About these data: all values are estimated by a machine-learned model of the named method and are neither calculated nor measured. Some random noise has been added.

Within the estimated r2SCAN+rVV10 approximation, the film-substrate work of separation (including relaxation, with the impurity remaining on the surface where it is more stable) for the Rh(111)/α-cristobalite-type SiO2(101) boundary decorated with 9.8 atoms of O per square nanometre (remark: this method failed a lab check: a work of adhesion's change between two substrates) takes the value 0.36 J/m2.
Result for Co(0001) bonded to rhombohedral oxyfluoride-type YOF(0001) with 1/4 ML of Al in between (remark: not checked against measurements), estimated r2SCAN level, relaxed work of separation (impurity left on the energetically preferred surface): 0.63 J/m².
Estimated r2SCAN | a layer of Co(0001) on a substrate of BaO(001) (rock salt structure) with Mg at 0.60 monolayer coverage sandwiched between them (remark: not checked against measurements) | separation energy per unit area (after relaxation, impurity kept on the side that minimizes the energy) | about 0.6 J/m²
Going by estimated r2SCAN+rVV10, the impurity-modified work of separation for W(110) on TiN(110) (rock salt structure) with 4.0e14 F atoms per square centimetre between them (remark: this method has passed no lab check, and failed one on pairs that react) should be 1.19 J/m².
Property: relaxed work of separation; system: the Pd(001)/ZnO(10-10) (wurtzite structure) interface after the addition of an amount of H equivalent to 0.91 ML (remark: this method failed a lab check: a work of adhesion's change between two substrates); estimated r2SCAN+rVV10 value: about 1.6 J/m².
With the estimated r2SCAN+rVV10 functional, the interfacial work of separation for Au(111) on rock salt-type KCl(001) with O at 0.44 monolayer coverage where the two meet (remark: this method failed a lab check: a work of adhesion's change between two substrates) works out to about 0.3 J/m².
As for an overlayer of Au(001) on anti-CdI2-type Nb2C(01-12) with Al impurities at 1.1e15 cm⁻² at the buried interface (remark: not checked against measurements), the interfacial work of separation (both surfaces relaxed, impurity retained by the one that binds it more strongly) with estimated r2SCAN comes out at about 3.0 J/m².
When Ti-ended Mn5Si3-type Ti5Si3(0001) covered first with C at 1 monolayer coverage and then with Ag(001) (remark: this method has passed no lab check, and failed one on pairs that react) is treated with estimated r2SCAN+rVV10, the separation energy per unit area (after relaxation, impurity kept on the side that minimizes the energy) is about 1.2 J/m².
